Values estimated by a neural network for known or invented materials (not first-principles results)

Within ML-r2SCAN+rVV10, YRh2(110) [Fd-3m]/BaTiO3(11-20) [R3m] (remark: this method failed a lab check) is found to have an interface separation energy of 2.07 J m-2.
P4/mmm MnPd(001) on Fd-3m Si(100), fit 3 was studied in ML-r2SCAN+rVV10 (remark: this method failed a lab check), where its interface separation energy equals 3.18 J m-2.
Hf2TiS6 [Amm2] was studied in ML-r2SCAN+U, with HSE06's ε∞, where its static dielectric constant equals 33.3.
Bi2NiScO6 [Pc] was studied in ML-DFT-HSE06, where its predicted E_gap equals 0.93 eV.
Within ML-r2SCAN+rVV10, La5SeS4 [Immm] is found to have a shear modulus μ of 40.2 GPa.
Within ML-DFT-r2SCAN, the (130) face of Pt5IrMg6 [Cmmm] is found to have an E_vac − E_F of 4.10 eV.
Within ML-DFT-r2SCAN, Pt6IrFe [I4/mmm] is found to have a shear modulus μ of 96 GPa.
Within ML-r2SCAN+rVV10, MgAg2Cl5 [C2/m] is found to have a predicted E_gap of 0.00 eV.